Rough figures, taken from calculations and perturbed at random

SiC (carborundum) [P6$_3$mc], diffusion of silicon-site phosphorus via silicon vacancies, 4H, +1 charge state / approximate r2SCAN meta-GGA (remark: The program warned of excitonic_instability at the lowest form or on the highest hop, so an electronic state may not be the lowest; At the highest saddle the closed shell isn't the lowest electronic state; If the spin changes on the way, to 2 unpaired electrons, the barrier in r2SCAN could be as low as 5.53 eV; If the spin changes on the way, to 2 unpaired electrons, the barrier in HSE06 could be as low as 6.24 eV) / 2D migration barrier in the (0 0 1) plane: 6.19 eV
SiO$_2$ (silicon(IV) oxide) [P3$_2$21], copper diffusing interstitially, α-quartz, +1 charge state / approximate r2SCAN meta-GGA / E$_{mig}$ along [0 0 1]: 0.46 eV
GeO2 [P42/mnm], Zn migration by the interstitial mechanism, rutile, charge +2 / approximate r2SCAN meta-GGA / E$_{mig}$ along [0 0 1]: 0.15 eV
Y$_2$O$_3$ (yttrium sesquioxide) [Ia$\bar{3}$], hafnium diffusing interstitially, bixbyite, +4 charge state / approximate r2SCAN meta-GGA (remark: r2SCAN's barrier changed by -0.49 eV from the smaller supercell to the larger, so it may not be converged in the cell's size; In r2SCAN a form with the displaced host atom further from the guest, or the host further rearranged, lies up to 0.4 eV below the lowest compact form) / three-dimensional migration energy: 1.69 eV
MgO (magnesium monoxide), bromine diffusing interstitially, -1 charge state / approximate HSE06 hybrid DFT / three-dimensional migration energy: 1.47 eV
Mo (molybdenum), diffusion of molybdenum-site gallium via molybdenum vacancies / approximate r2SCAN meta-GGA / three-dimensional migration energy: 1.53 eV
BAs [F-43m], Hf migration by the vacancy mechanism, zinc-blende, on B's site, paired with a vacancy of B, charge -2 / approximate HSE06 hybrid DFT (remark: In r2SCAN the search met a form with two or more host atoms on other elements' sites, 1.5 eV under the path's top; In r2SCAN, at the lowest form, the triplet lies only +0.37 eV from the closed shell before it relaxes, and it has a path only in the smaller cell) / three-dimensional migration energy: 2.96 eV
GaSb (gallium(III) antimonide), oxygen diffusing interstitially, neutral / approximate r2SCAN meta-GGA / three-dimensional migration energy: 1.66 eV
YOF (yttrium oxide fluoride) [R$\bar{3}$m], nickel diffusing interstitially, rhombohedral, neutral / approximate HSE06 hybrid DFT / 2D migration barrier in the (0 0 1) plane: 0.83 eV
ZrO$_2$ (zirconium(IV) oxide) [P2$_1$/c], diffusion of oxygen-site sulfur via oxygen vacancies, monoclinic, neutral / approximate r2SCAN meta-GGA (remark: In HSE06, in the smaller cell, the end of a hop relaxed to below the form that HSE06's barrier counts from, so that barrier may be too low by about 0.1 eV) / E$_{mig}$ along [0 1 0]: 2.39 eV
Al$_2$O$_3$ (aluminum(III) oxide) [C2/m], zinc diffusing interstitially, θ-phase, neutral / approximate r2SCAN meta-GGA / E$_{mig}$ along [0 1 0]: 0.14 eV
Sc2O3 [Ia-3], N migration by the interstitial mechanism, bixbyite, charge +3 / approximate r2SCAN meta-GGA / three-dimensional migration energy: 0.54 eV
SrTiO$_3$ (strontium titanium trioxide) [I4/mcm], manganese diffusing interstitially, tetragonal, +3 charge state, unpaired electrons: 4 / approximate r2SCAN meta-GGA / three-dimensional migration energy: 1.23 eV
YF3 [Pnma], Zn migration by the interstitial mechanism, orthorhombic, charge 0 / approximate r2SCAN meta-GGA / E$_{mig}$ along [0 1 0]: 0.75 eV
LaAlO3 [R-3c], Ca migration by the interstitial mechanism, rhombohedral, charge +2 / approximate r2SCAN meta-GGA / E$_{mig}$ along [1 2 $\bar{1}$]: 1.18 eV
GaP (gallium monophosphide), diffusion of phosphorus-site nitrogen via phosphorus vacancies, +1 charge state / approximate r2SCAN meta-GGA (remark: At the lowest form or the saddle a carrier is only weakly bound, and spreads over much of the supercell) / three-dimensional migration energy: 2.91 eV